* Y-Ru-Bi compound Y6Ru2Bi [Immm]: ML-r²SCAN resistivity at 300 K 192 μΩ cm
* Zr-Ni-Rh-Zn compound Zr3NiRh2Zn3 [P-62m]: ML-r²SCAN bulk modulus 150 GPa
* amorphous 38.9La2O3–52.8TiO2–8.3SiO2 (mol%): ML-r²SCAN+rVV10 (remark: a learned potential made the glass) Young's modulus 90 GPa
* Rb5Ti3ON5 [Ima2]: ML-r²SCAN mean electron effective mass 1.30 electron masses